Estimates for ideal, clean interfaces

{"compound": "hexagonal Sc5Ge3(10-10)/orthorhombic CaSnO3(001) junction", "method": "ML-r2SCAN+rVV10", "remark": "this method failed a lab check: work of separation", "work of separation [J/m²]": 3.65}
{"compound": "R-3m MoB2(10-14) on P63/mmc Nb2AlC(0001)", "method": "ML-r2SCAN+rVV10", "work of separation [J/m²]": 5.1}
{"compound": "tetragonal MnGa(001)/tetragonal Pt2Si(101) junction", "method": "ML-r2SCAN+rVV10", "work of separation [J/m²]": 3.41}
{"compound": "cubic Li2O(111)/rhombohedral RbHoSe2(0001) junction", "method": "ML-r2SCAN+rVV10", "work of separation [J/m²]": 0.19}
{"compound": "orthorhombic LaCrO3(001)/orthorhombic Gd3NbO7(100) junction", "method": "ML-r2SCAN+rVV10", "work of separation [J/m²]": 1.68}
{"compound": "P63/mmc Zn(0001) on P63mc CdSe(10-10)", "method": "ML-r2SCAN+rVV10", "remark": "this method failed a lab check: work of separation", "work of separation [J/m²]": 0.62}
{"compound": "rhombohedral BaTiO3(11-20)/cubic Tl2PtCl6(110) junction", "method": "ML-r2SCAN+rVV10", "work of separation [J/m²]": 0.37}
{"compound": "trigonal SnS2(0001)/cubic Na2Te(111) junction", "method": "ML-r2SCAN+rVV10", "work of separation [J/m²]": 0.28}
{"compound": "Fm-3m TaC(100) on Fm-3m Rb2SnCl6(100)", "method": "ML-r2SCAN+rVV10", "remark": "this method failed a lab check: work of separation", "work of separation [J/m²]": 0.34}
{"compound": "Pnma Co2Si(101) on C2/c CaAl4O7(100)", "method": "ML-r2SCAN+rVV10", "remark": "this method failed a lab check: work of separation", "work of separation [J/m²]": 1.07}
{"compound": "tetragonal VNi3(001)/rhombohedral Cr2O3(0001) junction", "method": "ML-r2SCAN+rVV10", "remark": "this method failed a lab check: work of separation", "work of separation [J/m²]": 2.86}
{"compound": "P21/c MoO2(100) on Pnma LaBO3(011)", "method": "ML-r2SCAN+rVV10", "remark": "this method failed a lab check: work of separation", "work of separation [J/m²]": 1.33}
{"compound": "cubic NiMnSb(111)/orthorhombic Co2Si(101) junction", "method": "ML-r2SCAN+rVV10", "work of separation [J/m²]": 4.12}
{"compound": "P63/mmc Hf(10-10) on P4/mmm TiAl(101)", "method": "ML-r2SCAN+rVV10", "work of separation [J/m²]": 3.7}
{"compound": "hexagonal ZnO(10-10)/orthorhombic InGaN2(010) [wurtzite (10-10)] junction", "method": "ML-r2SCAN+rVV10", "work of separation [J/m²]": 2.86}
{"compound": "cubic YIr2(111)/cubic Pt(111) junction", "method": "ML-r2SCAN+rVV10", "work of separation [J/m²]": 4.56}
{"compound": "cubic HfN(100)/cubic NdZn(100) junction", "method": "ML-r2SCAN+rVV10", "work of separation [J/m²]": 2.1}
{"compound": "cubic TiCoSb(100)/tetragonal Ba3TiS5(001) junction", "method": "ML-r2SCAN+rVV10", "work of separation [J/m²]": 1.2}
{"compound": "hexagonal Ti2GaN(0001)/cubic RbCl(110) junction", "method": "ML-r2SCAN+rVV10", "remark": "this method failed a lab check: work of separation", "work of separation [J/m²]": 0.45}
{"compound": "cubic PrHg(110)/tetragonal CoPt(001) junction", "method": "ML-r2SCAN+rVV10", "work of separation [J/m²]": 3.56}
{"compound": "Pm-3m Cu3Au(111) on Pnma SrCO3(001)", "method": "ML-r2SCAN+rVV10", "remark": "this method failed a lab check: work of separation", "work of separation [J/m²]": 0.44}
{"compound": "hexagonal Re(0001)/cubic CdS(111)A junction", "method": "ML-r2SCAN+rVV10", "remark": "this method failed a lab check: work of separation", "work of separation [J/m²]": 2.16}
{"compound": "R-3c Al2O3(0001) on P4/nmm CaHI(001)", "method": "ML-r2SCAN+rVV10", "work of separation [J/m²]": 0.32}
{"compound": "cubic Ag(111)/tetragonal Ta2B(101) junction", "method": "ML-r2SCAN+rVV10", "work of separation [J/m²]": 2.73}
{"compound": "cubic VN(100)/hexagonal PtSb(10-10) junction", "method": "ML-r2SCAN+rVV10", "work of separation [J/m²]": 0.89}
{"compound": "Pmmn Ag3Sn(100) on P-6m2 WC(10-10)", "method": "ML-r2SCAN+rVV10", "work of separation [J/m²]": 2.03}
{"compound": "cubic KH(110)/tetragonal CuInSe2(110) junction", "method": "ML-r2SCAN+rVV10", "work of separation [J/m²]": 1.14}
{"compound": "Fm-3m Ca(110) on Fm-3m Cu(111)", "method": "ML-r2SCAN+rVV10", "work of separation [J/m²]": 2.05}
{"compound": "hexagonal NbN(10-12)/orthorhombic PdGe(011) junction", "method": "ML-r2SCAN+rVV10", "work of separation [J/m²]": 3.46}
{"compound": "Fm-3m Cu(110) on P4/nmm InBi(001)", "method": "ML-r2SCAN+rVV10", "work of separation [J/m²]": 1.54}
{"compound": "tetragonal Ti5Te4(110)/trigonal TiS2(0001) junction", "method": "ML-r2SCAN+rVV10", "remark": "this method failed a lab check: work of separation", "work of separation [J/m²]": 0.72}
{"compound": "film of Re(0001) on α-silicon nitride-type Si3N4(10−10)", "method": "ML-r2SCAN+rVV10", "remark": "this method failed its lab check", "work of separation [J/m²]": 2.72}